Crystal, Space group, Functional, Electronic polarizability αe [Å³ per formula unit]
F₆MgNi, "P1̄, #2", ML-DFT-HSE06, 8